Surrogate-model predictions

formula  symmetry  system  functional  remark  result
monoclinic HfO2  P21/c  Ca on Hf's site next to interstitial N  ML-HSE06  shallow levels aren't counted  transition level above valence band (0/-1) 2.5 eV
3C-SiC  -  Li-Ni pair (Li(i)–Ni(i))  estimated HSE06  -  binding energy (positive if they attract) (Li_i(+1) + Ni_i(+1) → Li_i–Ni_i(+2)) -0.28 eV
corundum Al2O3  R-3c  interstitial Se (Se(i)) diffusion, q = +2  ML-estimated HSE06  -  migration barrier 2.47 eV